Estimated by a model fitted to DFT

sphalerite-type CdTe, Ga substituting for Cd as a nearest neighbour of Y at a site normally held by Cd; surrogate HSE06; binding energy of the complex formed via Ga_Cd(+1) + Y_Cd(+1) → Ga_Cd–Y_Cd(+2) -0.2 eV
bulk hexagonal BN, B on N's site next to W on B's site; ML-HSE06; reaction energy gain for B_N(-1) + W_B(+1) → B_N–W_B(0) 4.01 eV
diamond cubic Si (Fd-3m), first-neighbour pair formed by the Au-on-Si substitution and a single N interstitial; ML-estimated HSE06; binding energy of the +1 complex 1.1 eV
beta-Ga2O3 (C2/m), Nb on the Ga sublattice paired with Fe occupying one Ga site at nearest-neighbour distance; ML-HSE06 (remark: shallow levels aren't counted); +2/+1 thermodynamic level (from VBM) 2.62 eV
diamond, nearest-neighbor pair of Mg at a C site and Lu substituting for C; ML-predicted HSE06 (remark: shallow levels aren't counted); ε(-1/-2) − E_V 5.29 eV
4H-SiC, single Pt atom replacing Si adjacent to one P atom in place of a host Si atom; ML-HSE06 (remark: shallow levels aren't counted); +1/0 thermodynamic level (from VBM) 1.01 eV
alpha-Al2O3, complex of a F_O substitution and an extra, interstitial nitrogen atom; surrogate HSE06 (remark: shallow levels aren't counted); +4/+3 charge-state transition energy above the VBM 0.01 eV
Hf0.5Zr0.5O2 in hafnia's polar orthorhombic form, with Hf and Zr in alternate (001) planes, Al_Zr-V_Hf pair; ML-predicted HSE06; binding energy (attraction positive) for Al_Zr(0) + v_Hf(0) → Al_Zr–v_Hf(0) 1.02 eV
sinoite (Si2N2O), Cl_O substitutional defect next to the Ga-on-O substitution; ML-HSE06 (remark: shallow levels aren't counted); transition level above valence band (+4/+3) 0 eV
InGaZnO4 (P2/m), complex of As in place of one Ga atom and Zn substituting for Ga, an ordered alloy; estimated HSE06; binding energy with the Fermi level at the valence band's top 0.22 eV
rutile GeO2 (P42/mnm), single As atom replacing Ge with Ga substituting for Ge as its nearest neighbour; ML-estimated HSE06; association energy for As_Ge(+1) + Ga_Ge(-1) → As_Ge–Ga_Ge(0) 0.46 eV
zircon (ZrSiO4), first-neighbour pair formed by Cd on the Zr sublattice and Be at a site normally held by Zr; surrogate HSE06; binding energy (positive if they attract) (Be_Zr(-1) + Cd_Zr(-2) → Be_Zr–Cd_Zr(-3)) -0.01 eV
AlAs, +1 state of Ta in interstitial configuration, zinc-blende; estimated HSE06; hopping barrier for long-range diffusion 1.76 eV
polar orthorhombic HfO2, C on the Hf sublattice directly beside F on the O sublattice; estimated HSE06 (remark: shallow levels aren't counted); energy of the -5/-6 transition below the conduction band bottom 0.16 eV
hexagonal La2O3, nearest-neighbour configuration of Nb on the La sublattice and an interstitial Li atom; estimated HSE06 (remark: shallow levels aren't counted); -1/-2 level below the conduction band minimum 0.21 eV
wurtzite ZnO (P63mc), first-neighbour pair formed by the Te_O substitutional defect and the H_i defect; ML-HSE06 (remark: shallow levels aren't counted); transition level for +2/+1 relative to the VBM 0.01 eV
monoclinic ZrO2 (P21/c), La on Zr's site next to a vacancy of Zr; surrogate HSE06 (remark: shallow levels aren't counted); energy of the -1/-3 transition above the valence band top 2.13 eV
CaF2 (Fm-3m), Sn migration by the vacancy mechanism, fluorite-type, on Ca's site, paired with a vacancy of Ca, charge 0; ML-predicted r2SCAN; energy barrier for diffusion (excluding formation) 2.43 eV
LaAlO3, N in interstitial configuration [-3], rhombohedral; ML-predicted r2SCAN; migration enthalpy 1.71 eV
α-quartz SiO2, arsenic in place of one silicon atom next to niobium in place of one silicon atom; ML-estimated HSE06; pair binding energy at total charge -2 0.29 eV
bixbyite Sc2O3, 1NN complex of interstitial Be with an empty O lattice site; estimated HSE06; pair binding energy for a Fermi level at the conduction band's bottom 1.13 eV
rutile SnO2 (P42/mnm), nearest-neighbor pair of interstitial Be and a Sc atom occupying a Sn site; estimated HSE06; binding energy at E_F = mid-gap 1.45 eV
GaN (P63mc), Ta_i in charge state +4, wurtzite; estimated r2SCAN; migration barrier 1.63 eV
alpha-SnO, Cl_O substitution next to a missing Sn atom; ML-HSE06; binding energy of the pair in charge state -1 1.33 eV